Estimates, from a fitted model

compound | ML-estimated Youngs modulus [GPa]
NbLaV = 55
GeAl3 = 86
Mo0.68Nb0.32C = 498
TaC0.3976N0.5964 = 477
titanium hafnium praseodymium oxide Ti2Hf2Pr3O = 85
intermetallic Ir126Pd13 = 450
intermetallic CaPt = 84
manganese zinc iron nitride Mn2.7ZnFe0.3N0.96 = 193
Hf4ZrN4O (Fm-3m) = 349
hafnium niobium boride Hf0.9Nb0.1B2 = 533
Cu2Ga0.1Ge0.9S3 = 77
intermetallic Al0.9Pt3.1 = 236
Ti6Ta4C7N3 = 487
niobium vanadium nitride Nb0.99V0.01N = 400
Y3AlN (Pm-3m) = 177
intermetallic Fe3Ir = 205
manganese aluminum nitride Mn3AlN = 215
magnesium yttrium antimonide Mg2.97Y0.03Sb2 = 40.3
Hf2V3H4N = 222
ZrZnNi2Sb2 = 128
Fe2.78Ge1.22N0.86 = 191
Cu2La0.03Ge0.97Se3 = 60
terbium ruthenium nitride TbRu3N = 281
titanium aluminum silicide Ti2AlSi = 195
Ru0.1Ag0.9 = 94
hafnium zirconium boride Hf0.6Zr0.4B2 = 536
intermetallic MoNi2 = 272
tantalum titanium carbide Ta0.95Ti0.05C0.967 = 511
Fe3.71Ge0.29N0.95 (I4/mcm) = 182
intermetallic HfPd12 = 157
intermetallic Cr3Rh2 = 247
Er0.667Yb0.6603Tm0.0067Lu0.667Si2O7 = 193